All results below come from a machine-learned surrogate that estimates what the named method would give; none is a calculation or measurement. Some random noise has been added.

In this work, the dopant segregation energy for interstitial gold where rhodium meets silicon(100) (remark: an idealized interface) at the estimated r2SCAN meta-GGA level is -2.6 eV.
Property: energy of segregation (dopant at the optimal interface site minus dopant in the semiconductor); system: the lutetium/silicon(100) interface with phosphorus occupying one Si site (remark: an idealized interface); estimated r2SCAN meta-GGA value: -1.4 eV.
Density functional theory with estimated HSE06 hybrid DFT puts the complex binding energy for neutral defects (positive means attraction) for the Fe_Mo-W_i associate in 2H-molybdenum disulphide at 2.5 eV.
Note on nitrogen on a host lattice site sitting between the strontium film and the silicon(110) surface (remark: an idealized interface): segregation energy with estimated r2SCAN meta-GGA is -4.0 eV.
For a complex of substitutional La on the Ti site and a Mo interstitial (La(Ti)–Mo(i)) in anatase titanium dioxide (I4_1/amd), the pair binding energy (positive = bound) for neutral defects expected from estimated HSE06 hybrid DFT is about 3.0 eV.
If you need the binding energy (positive if they attract) (between neutral defects) for a nearest-neighbor Re_B–F_i pair in hexagonal BN, estimated HSE06 hybrid DFT gives 1.9 eV.
For Au_i-Nb_i in 4H-SiC (P6_3mc, no. 186), we find the estimated HSE06 hybrid DFT Eb for neutral defects (energy cost of separating the pair) to be about 2.7 eV.
For an interface between TiNi2Ga and silicon(111) containing a substitutional carbon atom (remark: an idealized interface), estimated r2SCAN meta-GGA gives the segregation energy (negative when the best interface site is more stable than a site inside the semiconductor) as 0.48 eV.
